Surrogate-model predictions

{"formula": "alpha-Al2O3", "sg": "R-3c, rhombohedral", "case": "substitutional Li impurity at the Al site neighboring a substitutional S impurity at the O site", "xc": "surrogate HSE06", "remark": "shallow levels aren't counted", "transition level above valence band (+2/0) [eV]": 2.07}
{"formula": "4H-SiC", "sg": "P6_3mc, hexagonal", "case": "substitutional As impurity at the C site neighboring a N interstitial defect", "xc": "surrogate HSE06", "remark": "shallow levels aren't counted", "transition level above valence band (+1/0) [eV]": 1.18}
{"formula": "beta-Ga2O3", "sg": "C2/m", "case": "Fe on Ga's site next to interstitial N", "xc": "estimated HSE06", "remark": "shallow levels aren't counted", "transition level above valence band (+2/+1) [eV]": 1.32}
{"formula": "ordered Hf0.5Zr0.5O2", "sg": "Pc, monoclinic", "case": "substitutional Ga impurity at the Hf site neighboring a substitutional Ta impurity at the Zr site, ordered arrangement of the alloy atoms", "xc": "ML-HSE06", "remark": "shallow levels aren't counted", "transition level above valence band (-1/-2) [eV]": 5.14}
{"formula": "monoclinic ZrO2", "case": "substitutional B impurity at the Zr site neighboring a substitutional N impurity at the O site", "xc": "ML-HSE06", "remark": "shallow levels aren't counted", "transition level above valence band (+3/+2) [eV]": 1.71}
{"formula": "anatase TiO2", "sg": "I41/amd", "case": "N on O's site next to Sr on Ti's site", "xc": "ML-predicted HSE06", "remark": "shallow levels aren't counted", "transition level above valence band (0/-3) [eV]": 2.49}
{"formula": "hexagonal GaN", "case": "substitutional Si impurity at the Ga site neighboring a substitutional Sr impurity at the Ga site", "xc": "ML-predicted HSE06", "remark": "shallow levels aren't counted", "transition level above valence band (+1/0) [eV]": 0.39}
{"formula": "beta-Si3N4", "sg": "P6_3/m, hexagonal", "case": "substitutional C impurity at the N site neighboring a substitutional Zr impurity at the Si site", "xc": "estimated HSE06", "remark": "shallow levels aren't counted", "transition level above valence band (+1/0) [eV]": 1.27}
{"formula": "MgO", "sg": "Fm-3m", "case": "Ag on Mg's site next to interstitial O", "xc": "ML-estimated HSE06", "remark": "shallow levels aren't counted", "transition level above valence band (0/-1) [eV]": 2.38}
{"formula": "zinc-blende SiGe", "sg": "F-43m", "case": "Ag on Si's site next to B on Ge's site, an ordered alloy", "xc": "estimated HSE06", "remark": "shallow levels aren't counted", "transition level above valence band (0/-1) [eV]": 0.32}
{"formula": "A-La2O3", "case": "substitutional Re impurity at the La site neighboring a substitutional Sn impurity at the La site", "xc": "ML-estimated HSE06", "remark": "shallow levels aren't counted", "transition level above valence band (+4/+3) [eV]": 1.73}
{"formula": "diamond (C)", "case": "substitutional As atom neighboring a Cl interstitial defect", "xc": "ML-estimated HSE06", "remark": "shallow levels aren't counted", "transition level above valence band (+2/+1) [eV]": 1.66}
{"formula": "diamond cubic Si", "case": "Li interstitial defect neighboring the Si self-interstitial", "xc": "surrogate HSE06", "remark": "shallow levels aren't counted", "transition level above valence band (+1/0) [eV]": 0.6}
{"formula": "polar orthorhombic HfO2", "sg": "Pca2_1, orthorhombic", "case": "substitutional Ti impurity at the Hf site neighboring a Co interstitial defect", "xc": "ML-HSE06", "remark": "shallow levels aren't counted", "transition level above valence band (0/-1) [eV]": 4.51}
{"formula": "rutile GeO2", "sg": "P4_2/mnm, tetragonal", "case": "substitutional Sc impurity at the Ge site neighboring a substitutional Te impurity at the O site", "xc": "ML-estimated HSE06", "remark": "shallow levels aren't counted", "transition level above valence band (+3/+1) [eV]": 1.01}
{"formula": "wurtzite ZnO", "case": "substitutional Be impurity at the Zn site neighboring a substitutional Sn impurity at the Zn site", "xc": "surrogate HSE06", "remark": "shallow levels aren't counted", "transition level above valence band (+1/0) [eV]": 2.51}
{"formula": "2H-WSe2", "case": "substitutional Al impurity at the W site neighboring a H interstitial defect", "xc": "surrogate HSE06", "remark": "shallow levels aren't counted", "transition level above valence band (0/-1) [eV]": 0.16}
{"formula": "diamond-cubic Ge", "case": "substitutional O atom neighboring a Cu interstitial defect", "xc": "estimated HSE06", "remark": "shallow levels aren't counted", "transition level above valence band (0/-1) [eV]": 0.46}
{"formula": "alpha-quartz SiO2", "case": "substitutional Y impurity at the Si site neighboring a H interstitial defect", "xc": "ML-estimated HSE06", "remark": "shallow levels aren't counted", "transition level above valence band (+2/+1) [eV]": 0.21}
{"formula": "c-BN", "case": "substitutional Hf impurity at the B site neighboring a substitutional Zr impurity at the B site", "xc": "ML-HSE06", "remark": "shallow levels aren't counted", "transition level above valence band (-1/-2) [eV]": 5.74}
{"formula": "zinc blende GaSb", "sg": "F-43m, cubic", "case": "substitutional Na impurity at the Ga site neighboring the Ga self-interstitial", "xc": "ML-estimated HSE06", "remark": "shallow levels aren't counted", "transition level above valence band (+1/-1) [eV]": 0.66}
{"formula": "antiferrodistortive SrTiO3", "case": "substitutional La impurity at the Ti site neighboring a substitutional S impurity at the O site", "xc": "surrogate HSE06", "remark": "shallow levels aren't counted", "transition level above valence band (+1/-1) [eV]": 1.66}
{"formula": "cubic In2O3", "case": "substitutional Cu impurity at the In site neighboring a substitutional K impurity at the In site", "xc": "ML-estimated HSE06", "remark": "shallow levels aren't counted", "transition level above valence band (+1/0) [eV]": 0.46}
{"formula": "rhombohedral perovskite LaAlO3", "case": "substitutional Ta impurity at the Al site neighboring a Mn interstitial defect", "xc": "surrogate HSE06", "remark": "shallow levels aren't counted", "transition level above valence band (+1/0) [eV]": 4.68}
{"formula": "wurtzite BeO", "sg": "P6_3mc, hexagonal", "case": "substitutional Ga impurity at the O site neighboring a substitutional Se impurity at the O site", "xc": "ML-estimated HSE06", "remark": "shallow levels aren't counted", "transition level above valence band (+3/+2) [eV]": 2.39}
{"formula": "O4 Si1 Zr1", "sg": "I4_1/amd, tetragonal", "case": "substitutional Ti impurity at the Zr site neighboring a H interstitial defect", "xc": "ML-estimated HSE06", "remark": "shallow levels aren't counted", "transition level above valence band (0/-2) [eV]": 5.19}
{"formula": "cubic Sc2O3", "sg": "Ia-3", "case": "Al on Sc's site next to C on Sc's site", "xc": "ML-predicted HSE06", "remark": "shallow levels aren't counted", "transition level above valence band (+1/-1) [eV]": 4.26}
{"formula": "zinc-blende GaP", "sg": "F-43m", "case": "interstitial F next to interstitial K", "xc": "ML-estimated HSE06", "remark": "shallow levels aren't counted", "transition level above valence band (+2/0) [eV]": 0.05}
{"formula": "Si2N2O", "sg": "Cmc21", "case": "vacancy of O next to interstitial Cr", "xc": "estimated HSE06", "remark": "shallow levels aren't counted", "transition level above valence band (+1/0) [eV]": 3.12}